Surrogate-model predictions

When a defect pair of Se at a substitutional site and a Mn interstitial in diamond cubic Si (Fd-3m) is calculated with surrogate HSE06, the complex binding energy for neutral pair from neutral constituents (positive = bound) is 1.05 eV.

We ran ML-predicted HSE06 on a defect pair of Ni replacing Al and Zn replacing Al in sapphire (Al2O3) and found that its complex binding energy for Ni_Al^3- + Zn_Al^- ⇌ (Ni_Al–Zn_Al)^4- (positive = bound) is -0.96 eV.